Estimated by a model fitted to DFT

Calculations on the 1NN complex of P occupying one O site with an interstitial O atom in monoclinic ZrO2 with surrogate HSE06 (remark: shallow levels aren't counted) yield a +1/-1 ionization level above the VBM of 3.45 eV. With ML-estimated HSE06, we obtain for the V_O-Li_i pair in monoclinic HfO2 (remark: shallow levels aren't counted) a 0/-1 thermodynamic level below the CBM of 0.53 eV. With surrogate HSE06, we obtain for interstitially diffusing O in the -2 charge state in zinc-blende GaAs a migration barrier of 1.82 eV. Calculations on La on Al's site next to Sr on Al's site in α-Al2O3 (R-3c) with estimated HSE06 yield a charge-neutral pair binding energy of 0.63 eV.